Compound & Space group & Case & Theory & Result \\
\hline
TiNb₂V₂GaNi₆ (001) & Pmm2, orthorhombic & - & ML-r²SCAN & specific surface energy 2.26 J m-2 \\
KYSiS₄ & P2₁, monoclinic & - & ML-r²SCAN & effective mass of electrons 1.46 m₀ \\
GeO(TeO3) & Pnma & (001) surface & ML-r2SCAN+rVV10 & ionization energy 6.60 eV \\
AgSc5S8 & F-43m & - & ML-r2SCAN and r2SCAN+rVV10 & electronic dielectric constant 6.57 \\